# Neural-network predictions for real and hypothetical materials

ML-r2SCAN meta-GGA predicts that orthorhombic VCuHg₂GePt₂S₁₀ [P2₁2₁2, #18] has an electronic permittivity of 10.5.